# Predictions of a model fitted to DFT for real and hypothetical materials

ML-r2SCAN meta-GGA gives LuRhLa2 [Pnma] a formation enthalpy of -0.5 eV/atom. ML-r2SCAN meta-GGA predicts that the Al₂InLaO₆(310) surface [C2/c] (from the bulk band edges) has an E_vac − E_VBM of 7.0 eV. ML-r2SCAN meta-GGA gives the Ti(Ir) alloy at 450 K a free energy change per solute atom on segregation from the bulk to grain boundaries of -0.5 eV. ML-r2SCAN+rVV10 predicts that the AsHNaY(110) surface [P4/nmm] has an E_vac − E_VBM of 3.5 eV. ML-r2SCAN meta-GGA gives amorphous Ti72Ni28 (remark: a learned potential made the glass) a formation energy E_f of -0.1 eV/atom. an ML model of the study of adsorption in HSE06+D4 (starting from r2SCAN's structures) predicts that the AgCaSb(100) surface [F4̄3m] has a HSE06-D4 Ead of H of 0.5 eV. ML-r2SCAN meta-GGA predicts that Al₃F₁₈Na₂Rb₃Ti [Cm] has an estimated E_gap of 4.9 eV. ML-r2SCAN meta-GGA gives the MgPd₂Pt₃(212) surface [Pmmm] a surface energy of 1.6 J/m2. ML-r2SCAN with HSE06's shift gives amorphous Ge7Te93 (remark: a learned potential made the glass; this method failed a lab check) an estimated Tauc optical gap of 0.5 eV. ML-r2SCAN meta-GGA gives Yb3Ga8 [Immm] a bulk elastic modulus of 64 GPa. ML-r2SCAN meta-GGA gives Mn₁₂Ti₁₇ [I4̄3m] a bulk elastic modulus of 94 GPa. ML-DD-RSH-CAM predicts that C substituting for S (CS) in ordered Mg₀.₄Cd₀.₂Zn₀.₄S [Cm] (remark: further charges may be stable) has an ε(-/0) − Ev of 2.1 eV. ML-r2SCAN+rVV10 gives Sm2In3Si3 [Pmmm] a bulk elastic modulus of 76 GPa. ML-r2SCAN+rVV10 gives a film of cubic BN(110) on tetragonal XeF₂(101) (remark: this method failed a lab check) a work of separation of 1.3 J/m2. ML-r2SCAN+rVV10 predicts that the BeCu₂SnTe₄(001) surface [I4̄2m] (from the bulk band edges) has an E_vac − E_VBM of 4.5 eV. ML-r2SCAN meta-GGA predicts that AlCaO₄Y [P1] has an ε(0) of 15. ML-r2SCAN meta-GGA predicts that a crystalline V₃Zr/amorphous ZrO₂ stack (remark: a learned potential made the glass; this method failed a lab check) has an EWF of 3.6 eV. ML-r2SCAN with hybrid band edges predicts that amorphous Si0.6Ca0.4O1.6 on InSb (remark: a learned potential made the glass; this method failed a lab check) has a conduction band offset (insulator relative to the semiconductor) of 4.1 eV. ML-r2SCAN meta-GGA predicts that amorphous Fe25Zr17W41B17 (remark: a learned potential made the glass) has a formation energy E_f of 0.1 eV/atom. ML-r2SCAN meta-GGA gives amorphous Zn55Ge24Si21 oxide (remark: a learned potential made the glass) a static dielectric constant of 9. ML-r2SCAN meta-GGA predicts that Cu₈LiPd₇S₈ [P2₁3] has an intrinsic resistivity at 300 K of 116 uOhm cm. ML-r2SCAN meta-GGA predicts that amorphous As79Al21 oxide (remark: a learned potential made the glass) has an energy of formation of -2.1 eV/atom. ML-HSE06 hybrid DFT gives AlIn4Se4S4 [P-3m1] an estimated E_gap of 0.0 eV. ML-HSE06 with spin–orbit coupling predicts that the junction between In₀.₃₁₂₅Al₀.₆₈₇₅As₀.₈₇₅P₀.₁₂₅ and In₀.₂₅Al₀.₀₆₂₅Ga₀.₆₈₇₅As, pseudomorphic on InAs₀.₂₅P₀.₇₅(001) (remark: this method failed a lab check) has a valence band offset Ev(first layer) − Ev(second layer) of -0.4 eV. ML-r2SCAN+U+rVV10 predicts that Br₆MgRbU [P3̄1c] has an electron effective mass of 8 m0. ML-r2SCAN meta-GGA predicts that Fe3Ru on amorphous HfO2 (remark: a learned potential made the glass) has an unrelaxed Wad of 2.2 J/m2. ML-r2SCAN meta-GGA gives B₆Ba₆InO₁₈Tl [R3̄] an ε(0) of 12. ML-r2SCAN meta-GGA gives the AsHfIr(001) surface [Pnma] a work function of 4.3 eV. ML-PBEsol+U predicts that O₄Rb₃Ta [I4̄2m] has an ε(0) of 6.4. ML-r2SCAN+rVV10 predicts that the (2-1-11) surface of PtSi2As4 [P-3] has a surface energy of 0.9 J/m2. ML-r2SCAN+rVV10 predicts that 1L-MoTe₂ on a Nb(100) electrode has a work per unit area to rigidly separate the interface of 1.9 J/m2. ML-r2SCAN meta-GGA gives As₇Pb₆Sn [R3̄] a formation enthalpy of 0.0 eV/atom.